Estimates from a network trained on simulations

CaSc2O4 (space group Cm) / ML-r2SCAN / clamped-ion permittivity ε∞ computed with the r2SCAN functional: 4.2
triclinic BaSrGe4O4N4 (space group P1, triclinic) / ML-r2SCAN / electronic part of the relative permittivity (εel): 3.8
monoclinic K2Cr2SnO6 (space group C2/m, monoclinic) / ML-HSE06 / electronic part of the relative permittivity (εel): 3.4
monoclinic Zr2Sb2Se7 (space group C2/c, monoclinic) / ML-r2SCAN / electronic part of the relative permittivity (εel): 11
hexagonal Eu7H2F12 (space group P-6, hexagonal) / ML-r²SCAN and HSE06 / electronic part of the relative permittivity (εel): 2.9
monoclinic LaMoBO6 (space group P21, monoclinic) / ML-r2SCAN / electronic part of the relative permittivity (εel): 3.6
monoclinic AgAuI4 (space group P21/c, monoclinic) / ML-r²SCAN and r²SCAN+rVV10 / electronic part of the relative permittivity (εel): 10
trigonal CaZn2As2 (space group P-3m1, trigonal) / ML-HSE06 / electronic part of the relative permittivity (εel): 10